Predictions of a model fitted to DFT for materials that may not exist (not simulated directly):

ScNi2Ga/ZnO(10-10) Schottky contact by ML-r2SCAN with HSE06 band edges (remark: this method failed a lab check) => electron barrier -0.3 eV
ZrGa2 on ZnO(10-10) by ML-r2SCAN with HSE06 band edges (remark: this method failed a lab check) => electron barrier -0.4 eV